Rough figures, taken from calculations and perturbed at random.

The approximate DFT-r2SCAN data give the Eb (solute–vacancy, positive = attractive) for migration of the Ge(Mo)–V(Mo) pair in bcc Mo (#229) as about 0.38 eV.
Applied to migration of the Pd(Ir)–V(Ir) pair in fcc Ir (#225), approximate DFT-r2SCAN gives the Eb (solute–vacancy, positive = attractive) as 0.0 eV.
For migration of the Mn(Rh)–V(Rh) pair in fcc Rh (#225), the Eb (solute–vacancy, positive = attractive) expected from approximate DFT-r2SCAN is 0.0 eV.
Based on approximate DFT-r2SCAN, the Eb (solute–vacancy, positive = attractive) for migration of the Sn(Ta)–V(Ta) pair in bcc Ta (#229) is estimated at about 0.4 eV.
If you need the Eb (solute–vacancy, positive = attractive) for migration of the Si(Ni)–V(Ni) pair in fcc Ni (#225), approximate DFT-r2SCAN gives about 0.2 eV.
Approximate DFT-r2SCAN puts the Eb (solute–vacancy, positive = attractive) for migration of the Mo(Al)–V(Al) pair in fcc Al (#225) at 0.02 eV.
The value we adopt for the approximate DFT-r2SCAN Eb (solute–vacancy, positive = attractive) of migration of the Pd(Rh)–V(Rh) pair in fcc Rh (#225) is 0.12 eV.
